Surrogate-model predictions

hexagonal TaS2(0001)/tetragonal Sr4As2O(101) by surrogate r2SCAN+rVV10 (remark: this method failed a lab check: work of separation) → interfacial work of separation 1.09 J m-2
cubic Laves phase MgCu2(110)/orthorhombic HfSi2(010) by surrogate r2SCAN+rVV10 → interfacial work of separation 3.41 J m-2
antifluorite Ir2P(111)/orthorhombic LaYO3(110) by surrogate r2SCAN+rVV10 (remark: this method failed a lab check: work of separation) → interfacial work of separation 1.27 J m-2
monoclinic Nb2Se3(10-1)/monoclinic BaBiO3(111) by surrogate r2SCAN+rVV10 (remark: this method failed a lab check: work of separation) → interfacial work of separation 1.34 J m-2
B32 LiGa(100)/rhombohedral Bi3Se4(0001) by surrogate r2SCAN+rVV10 → interfacial work of separation 1.21 J m-2
tetragonal W2B(211)/tetragonal PbClF(001) by surrogate r2SCAN+rVV10 (remark: this method failed a lab check: work of separation) → interfacial work of separation 0.94 J m-2
Mo(110) on MoB2(10−14) (rhombohedral MoB2 structure) by surrogate r2SCAN+rVV10 (remark: this method has passed no lab check, and failed one on pairs that react) → interfacial work of separation 4.39 J m-2
hexagonal Tc(10-11)/orthorhombic ZrSi(010) by surrogate r2SCAN+rVV10 → interfacial work of separation 4.95 J m-2
NaCl-type TbAs(100)/face-centered cubic Al(100) by surrogate r2SCAN+rVV10 → interfacial work of separation 1.33 J m-2
CdI2-type PdTe2(0001)/cubic AlAs(111)B by surrogate r2SCAN+rVV10 (remark: this method failed a lab check: work of separation) → interfacial work of separation 0.73 J m-2
B32 LiGa(110)/tetragonal AgGaS2(101) by surrogate r2SCAN+rVV10 (remark: this method failed a lab check: work of separation) → interfacial work of separation 1.29 J m-2
orthorhombic BaPd(010)/face-centered cubic Ac(100) by surrogate r2SCAN+rVV10 → interfacial work of separation 0.9 J m-2
hexagonal Ho(10-10)/face-centered cubic Th(111) by surrogate r2SCAN+rVV10 → interfacial work of separation 2.33 J m-2
orthorhombic VB(010)/hexagonal PtSn(10-11) by surrogate r2SCAN+rVV10 → interfacial work of separation 4 J m-2
Cu3Au-type NbIr3(100)/hexagonal TaB2(10-12) by surrogate r2SCAN+rVV10 → interfacial work of separation 5.18 J m-2
cubic K2Se(111)/NaCl-type KH(100) by surrogate r2SCAN+rVV10 → interfacial work of separation 0.25 J m-2